Rough figures, taken from calculations and perturbed at random

formula; symmetry; system; functional; remark; result
2H-AlN; -; (Ge_Al–S_N) defect complex; approximate HSE; -; E(0/−) - E_VBM 5.95 eV
hexagonal BN; -; (B_N–B_N) defect complex; approximate HSE; -; pair binding energy (B_N⁻ + B_N⁻ -> (B_N-B_N)²⁻, positive = bound) 1.12 eV
bixbyite Sc₂O₃; -; (F_O–V_O) defect complex; approximate HSE; -; pair binding energy (neutral defects, positive = bound) 0.26 eV
beta-Ga₂O₃; #12; (Ge_Ga–V_Ga) defect complex; approximate HSE; -; E(0/2−) - E_VBM 1.54 eV
corundum Al₂O₃; #167; interstitial hydrogen diffusion, q = +1; approximate r²SCAN; -; three-dimensional migration energy 1.18 eV
cubic InP; #216; (Cd_In–P_In) defect complex; approximate HSE; -; E(0/−) - E_VBM 0.86 eV
cubic BAs; F-43m; As on B's site next to Be on B's site; approximate HSE; -; E(+/0) - E_VBM 1.54 eV
bcc Mo; #229; vacancy-mediated chromium diffusion on the molybdenum sublattice; approximate r²SCAN; -; three-dimensional migration energy 1.27 eV
zinc blende SiGe; -; (P_Si–Fᵢ) defect complex, modeled as an ordered alloy; approximate HSE; "P_Si(+1) can rearrange into a lower defect; F_i can rearrange into a lower defect"; pair binding energy (neutral defects, positive = bound) 1.71 eV
C; Fd-3m; C vacancy; approximate HSE; -; E(0/−) - E_VBM 2.22 eV
monoclinic ZrO₂; -; (Ga_Zr–V_O) defect complex; approximate HSE; -; pair binding energy (E_F at midgap, positive = bound) 1.09 eV
Au; Fm-3m; Nb migration by the vacancy mechanism, fcc, on Au's site, paired with a vacancy of Au; approximate r²SCAN; -; three-dimensional migration energy 1.19 eV
rutile SnO2; P42/mnm; Al on Sn's site next to In on Sn's site; approximate HSE; "Al_Sn–In_Sn(+2) can rearrange into a lower defect; the host may rearrange around Al_Sn–In_Sn(+2)"; pair binding energy (Al_Sn⁺ + In_Sn⁺ -> (Al_Sn-In_Sn)²⁺, positive = bound) 1.06 eV
wurtzite GaN; -; (Fᵢ–Fᵢ) defect complex; approximate HSE; "the host may rearrange around F_i–F_i(+2); a lower state of F_i–F_i(+2) may be missing; the host may rearrange around F_i–F_i(+1)"; E(2+/+) - E_VBM 1.06 eV
beta-Si3N4; P63/m; Mg on Si's site; approximate HSE; -; E(−/2−) - E_VBM 1.04 eV
ZnTe (zinc telluride); #216; (N_Te–V_Zn) defect complex; approximate HSE; N_Te–v_Zn can rearrange into a lower defect; pair binding energy (neutral defects, positive = bound) -0.43 eV